Machine-learning estimates, not calculations

Within ML-estimated HSE06, O on In's site next to S on O's site in bixbyite In2O3 (space group Ia-3) (remark: shallow levels aren't counted) is found to have a (3+/+) CTL above the VBM of 1.81 eV.

The Li–O complex (Li_{i}–O_{i}) in rock-salt magnesium oxide was studied in surrogate HSE06, where its E_bind (Fermi energy at mid-gap, energy released on pairing) equals 0.13 eV.

Within ML-estimated HSE06, the Ca–Zr complex (Ca_{Al}–Zr_{Al}) in rhombohedral perovskite lanthanum aluminate (remark: shallow levels aren't counted) is found to have a (+/0) CTL below the CBM of 4.88 eV.

I_{i} diffusion in wurtzite aluminum nitride (q = -1) was studied in ML-predicted r2SCAN, where its migration barrier equals 1.29 eV.